AuFe₃O₂₄Yb₁₂ [Pbca] was studied in ML-r2SCAN shifted to the HSE06 gap, where its 589 nm refractive index equals 2.07.

Within ML-r2SCAN+rVV10 shifted to the HSE06 gap, C₁₈H₂₆N₄O₁₀Ir₂ [P-1] is found to have a 589 nm refractive index of 1.85.